Machine-learning estimates for known or invented materials (not simulated directly)

ML-r2SCAN+rVV10 gives monoclinic Al₄(P₂Se₆)₃ in C2 (T/K = 300) a lattice thermal conductivity κ_pure of isotopically pure material of 2.99 W/m-K.
ML-r2SCAN+rVV10, over all directions gives monoclinic Ga₄Sb₃Te₄As in Pm a m_e* of 0.274 m0.
ML-r2SCAN gives Mg2Sc8Si3Ir in Pn-3 an intrinsic resistivity at 300 K of 131 μΩ cm.
ML-r2SCAN predicts that TaMoN on In2AsP(001) has an interface energy E_int of 0.35 J m-2.
ML-r2SCAN+rVV10 gives monolayer SnO on graphite an unrelaxed work of adhesion of 0.22 J m-2.
ML-r2SCAN predicts that amorphous titanium silicon yttrium oxide (Si/(Ti+Si+Y) = 0.36, Y/(Ti+Si+Y) = 0.28) (remark: a learned potential made the glass) has a ΔE_form of -3.22 eV per atom.
ML-r2SCAN and r2SCAN+rVV10 predicts that trigonal BaS₂O₆F₂ in P-3 has an ε_inf of 2.27.
ML-r2SCAN predicts that monoclinic Ba₆Sc₈Zn₉Si₁₄ in C2/m has a shear modulus of elasticity of 45.2 GPa.
ML-r2SCAN+rVV10 predicts that the monolayer ZrSe₂/Ir(100) interface has an unrelaxed work of adhesion of 1.80 J m-2.
ML-r2SCAN predicts that the (211) surface of Sr2PdO4 in Pbam has a valence band maximum below the vacuum level of 3.57 eV.
ML-r2SCAN with HSE06 band edges predicts that LaNi3 on InGaAs2(001) (remark: this method failed a lab check) has an electron barrier height of -0.43 eV.
ML-r2SCAN predicts that the (112) surface of CuGaSn in P-1 has an E_surf of 0.61 J m-2.
ML-r2SCAN+rVV10 predicts that monoclinic NaHf₃In₂S₆ in P2/m has a ΔE_f of -1.44 eV per atom.
an ML model of the study of adsorption in HSE06 (starting from r2SCAN's structures) predicts that a (001)-oriented surface of orthorhombic RbSn₃As₃ in Pnma has a ΔE_S* (HSE06) of 0.11 eV.
ML-r2SCAN gives the (010) surface of Hf2ScZr in Cmcm a WF of 3.40 eV.
ML-HSE06 on a learned potential's paths gives zinc diffusion via vacancies in rhombohedral ZnGeO₃ in R-3 (ion charge: 2, path: the easiest) an activation barrier for hopping of 0.70 eV.
ML-r2SCAN gives ZrTaNb2 in P4/mmm a predicted VBM–CBM gap of 0.00 eV.
ML-HSE06 gives P on Se's site in In3CuSiSe7 in C2/c (remark: further charges may be stable) a (+/0) level relative to the valence band maximum of 0.12 eV.
ML-r2SCAN+rVV10 gives rhombohedral Ho₆WO₁₂ in R-3 a m_e* of 6.9 m0.
ML-r2SCAN gives amorphous Se-Sb-Te-Ge (31 at.% Sb, 19 at.% Te and 5 at.% Ge, balance Se) (remark: a learned potential made the glass) a static k value of 28.1.
ML-r2SCAN gives tetragonal Mg₂Dy₅NbN₈ in I4mm a shear modulus of elasticity of 122 GPa.
ML-r2SCAN+rVV10 gives a neutral Y vacancy in Y4Zn2Ag2Te2S7 in I41md (Y-rich) an E_form of 7.13 eV.
ML-r2SCAN gives orthorhombic Rb₃CuSi₄ in Pmmn an ε_inf of 6.87.
ML-r2SCAN+rVV10 predicts that hexagonal Gd₂Ni₃Si in P6₃/mmc has a plasma frequency ω_p of 2.70 eV.